Estimated by a model fitted to DFT

Within surrogate r2SCAN+rVV10, Im-3m W(110) deposited on P6_3/mmc Ti3Al(0001) is found to have a work of separation per unit area of 5.45 J m⁻².